Source of all values: a machine-learned model estimating the named method's output, not calculations or measurements. Some random noise has been added.

Question: For the C_Ge substitutional defect in the interfacial region of YGa (relaxed from COD 2310244)/Ge(001) (remark: an idealized interface), what is the bulk-to-interface segregation energy in ML-estimated r2SCAN? Answer: -1.0 eV.
Q: What is the ML-estimated r2SCAN dopant segregation energy (positive if the dopant prefers the semiconductor interior to every interface site) for interstitial Ni at the junction of NiSi2 and SiGe(110) (remark: an idealized interface)? A: -1.4 eV.
The entry for an extra Ti atom between lattice sites at the plane of contact between Ir and Si(111) (remark: an idealized interface) records the ML-estimated r2SCAN dopant segregation energy as -2.1 eV.
Modelling substitutional Ga on the Si site at the interface of Si(001) with an overlayer of W (remark: an idealized interface) with ML-estimated r2SCAN, one finds that the best-site segregation energy (interface minus semiconductor interior) is -0.6 eV.
Note on interstitial Cu at the junction of amorphous Ti0.8B0.2O1.63N0.18 and SiGe(001) (remark: an idealized interface; a learned potential made the glass): dopant segregation energy (positive if the dopant prefers the semiconductor interior to every interface site) with ML-estimated r2SCAN is -0.53 eV.
This section concerns an interface between Mo and Si(111) containing Be substituting for Si (remark: an idealized interface), whose interface segregation energy in ML-estimated r2SCAN is -2.0 eV.
